SrS3 in P-421m, Si on S's site by ML-r2SCAN with HSE06 band edges (remark: further charges may be stable) → (0/-1) thermodynamic transition level above the valence band edge 1.76 eV
SrCa₄P₈ in C2/m, No. 12, Si_P by ML-HSE06 (remark: further charges may be stable) → (0/-1) thermodynamic transition level above the valence band edge 0.25 eV
Hf₂N₂Se in P6₃/mmc, No. 194, Ag_Hf by ML-HSE06 (remark: further charges may be stable) → (0/-1) thermodynamic transition level above the valence band edge 0.06 eV
SrAlPSe in R3m, No. 160, P_Se by ML-HSE06 (remark: further charges may be stable) → (0/-1) thermodynamic transition level above the valence band edge 0.58 eV
CaGeF₆ in R3̄, No. 148, Fᵢ by ML-r2SCAN with HSE06 band edges (remark: further charges may be stable) → (0/-1) thermodynamic transition level above the valence band edge 3.51 eV
Aurivillius-phase strontium bismuth niobium oxide in Cmc2₁, No. 36, Cr_Nb by ML-r2SCAN with HSE06 band edges (remark: further charges may be stable) → (0/-1) thermodynamic transition level above the valence band edge 1.80 eV
KHSiO₃ in Cmce, No. 64, H_Si by ML-DD-RSH-CAM (remark: further charges may be stable) → (0/-1) thermodynamic transition level above the valence band edge 4.79 eV
Mg₅Sb₄ in Cmce, No. 64, C_Sb by ML-r2SCAN+rVV10 with HSE06 band edges (remark: further charges may be stable) → (0/-1) thermodynamic transition level above the valence band edge 0.00 eV
Ba2MgSi2O7 in P-421m, O vacancy by ML-HSE06 (remark: further charges may be stable) → (0/-1) thermodynamic transition level above the valence band edge 6.37 eV
ZnGe₄O₉ in P321, No. 150, Al_Ge by ML-r2SCAN with HSE06 band edges (remark: further charges may be stable) → (0/-1) thermodynamic transition level above the valence band edge 1.64 eV
MgS (magnesium monosulfide) in R3m, No. 160, P_S by ML-r2SCAN with HSE06 band edges (remark: further charges may be stable) → (0/-1) thermodynamic transition level above the valence band edge 2.03 eV
Ba₆SrZr(BO₃)₆ in R3̄, No. 148, Nb_Zr by ML-HSE06 (remark: further charges may be stable) → (0/-1) thermodynamic transition level above the valence band edge 4.07 eV
NaCuTiS3 in Pnma, N on S's site by ML-r2SCAN with HSE06 band edges (remark: further charges may be stable) → (0/-1) thermodynamic transition level above the valence band edge 0.06 eV
AlNSCl₃ in P2₁/c, No. 14, V_N by ML-r2SCAN+rVV10 with HSE06 band edges (remark: further charges may be stable) → (0/-1) thermodynamic transition level above the valence band edge 2.29 eV
Mg₃As₂ (trimagnesium diarsenide) in P3̄m1, No. 164, V_Mg by ML-r2SCAN+rVV10 with HSE06 band edges (remark: further charges may be stable) → (0/-1) thermodynamic transition level above the valence band edge 0.00 eV
Sc₂Se₃ (scandium sesquiselenide) in C2/m, No. 12, Mg_Sc by ML-r2SCAN with HSE06 band edges (remark: further charges may be stable) → (0/-1) thermodynamic transition level above the valence band edge 0.00 eV
ZnAlAsTe in R3m, No. 160, V_Al by ML-HSE06 (remark: further charges may be stable) → (0/-1) thermodynamic transition level above the valence band edge 0.48 eV
RaSr₂Sb₂ in P3̄m1, No. 164, V_Sb by ML-r2SCAN with HSE06 band edges (remark: further charges may be stable) → (0/-1) thermodynamic transition level above the valence band edge 2.01 eV
Ta2O5 in Cm, W on Ta's site by ML-r2SCAN with HSE06 band edges (remark: further charges may be stable) → (0/-1) thermodynamic transition level above the valence band edge 4.36 eV
ZnSiN₂ (zinc silicon nitride) in Pna2₁, No. 33, V_N by ML-HSE06 (remark: further charges may be stable) → (0/-1) thermodynamic transition level above the valence band edge 4.03 eV
MnS₂ (manganese disulphide) in P2₁/c, No. 14, Br_S by ML-r2SCAN with HSE06 band edges (remark: further charges may be stable) → (0/-1) thermodynamic transition level above the valence band edge 1.16 eV
LiNbTcBi in F4̄3m, No. 216, vanadium atom occupying a Nb lattice site by ML-DD-RSH-CAM (remark: further charges may be stable) → (0/-1) thermodynamic transition level above the valence band edge 0.31 eV
BaGeTeO₆ in P312, No. 149, P_Te by ML-HSE06 (remark: further charges may be stable) → (0/-1) thermodynamic transition level above the valence band edge 1.69 eV
Y₃ScO₆ in Ia3̄, No. 206, Mg_Sc by ML-HSE06 (remark: further charges may be stable) → (0/-1) thermodynamic transition level above the valence band edge 0.69 eV
La₃CuSnSe₇ in P6₃, No. 173, Ca_La by ML-HSE06 (remark: further charges may be stable) → (0/-1) thermodynamic transition level above the valence band edge 0.22 eV
Ge₂HfO₆ in C2/c, No. 15, vanadium atom occupying a Ge lattice site by ML-r2SCAN with HSE06 band edges (remark: further charges may be stable) → (0/-1) thermodynamic transition level above the valence band edge 4.47 eV
Zn2Ge2AsP3 in C2, As vacancy by ML-HSE06 (remark: further charges may be stable) → (0/-1) thermodynamic transition level above the valence band edge 0.67 eV
Zn₃Se₂S in Cc, No. 9, Li_Zn by ML-r2SCAN with HSE06 band edges (remark: further charges may be stable) → (0/-1) thermodynamic transition level above the valence band edge 0.12 eV
Nd₂TiVO₆ in P1̄, No. 2, Pd_O by ML-r2SCAN with HSE06 band edges (remark: further charges may be stable; 4f levels left out) → (0/-1) thermodynamic transition level above the valence band edge 0.82 eV
La₂VSbO₈ in P1, No. 1, Rh_La by ML-r2SCAN with HSE06 band edges (remark: further charges may be stable) → (0/-1) thermodynamic transition level above the valence band edge 2.83 eV
LaZnPO in R3̄m, No. 166, Li_Zn by ML-HSE06 (remark: further charges may be stable) → (0/-1) thermodynamic transition level above the valence band edge 0.02 eV
ordered In₀.₂₅Al₀.₇₅N in Cm, No. 8, Nb_In by ML-r2SCAN with HSE06 band edges (remark: further charges may be stable) → (0/-1) thermodynamic transition level above the valence band edge 3.77 eV